# Estimates from a network trained on simulations for known or invented materials

We ran ML-r²SCAN on a BeTi gate electrode on a-SiO2 (remark: a learned potential made the glass; this method failed a lab check) and found that its effective work function is 3.7 eV.
We ran ML-HSE on Rb4La3BiS8 (R-3m, No. 166) and found that its estimated electronic band gap is 3.3 eV.
We ran ML-r2SCANh on BiCuO2 (Immm, No. 71) (remark: without LO-TO splitting) and found that its maximum zone-center phonon frequency (no LO-TO splitting) is 663 cm^-1.
When amorphous SiO2/HfO2 with an oxide layer of 50% Pb and 50% Pr is calculated with ML-r²SCAN (remark: a learned potential made the glass; this method failed a lab check; the HfO2 is largely crystalline), the change in threshold voltage is -0.79 V.
We ran ML-HSE on a Nb dopant on a Hf site in BaHfSi3O9 (P-6c2, No. 188) (remark: further charges may be stable) and found that its transition level ε(0/1+) measured from the VBM is 4.0 eV.
When Y2Si2O7 (110) with a CuAu (101) overlayer is calculated with ML-r2SCAN+rVV10 (remark: this method failed a lab check), the work of separation (WoS) is 0.8 J/m^2.
We ran ML-r²SCAN on Ra2Ga4CoGe3S13 (P1, No. 1) and found that its bulk elastic modulus is 34 GPa.
When OsB2 (110) with a CuZn (110) overlayer is calculated with ML-r2SCAN+rVV10 (remark: this method failed a lab check), the work of separation (WoS) is 3.1 J/m^2.
We ran an ML model of a dielectric-dependent hybrid with spin–orbit coupling on the junction between K0.5Ag0.5NbO3 and CaZr0.75Sn0.25O3 on a (001) SrZrO3 substrate (remark: this method failed a lab check) and found that its conduction-band offset (CaZr0.75Sn0.25O3 minus K0.5Ag0.5NbO3) is 2.7 eV.
When amorphous La40Fe40Hf20 oxynitride with 12% N is calculated with ML-r2SCAN+rVV10 (remark: a learned potential made the glass), the tensile modulus is 93 GPa.
We ran ML-r2SCAN+rVV10 on Y6Nb4GaTe4P8 (P-6m2, No. 187) and found that its enthalpy of formation is -1.3 eV atom⁻¹.
We ran ML-r2SCAN on a learned potential's paths on Pt diffusion via vacancies in Pt3Tl2 (P63/mmc, No. 194) (path: the easiest) and found that its migration energy is 1.5 eV.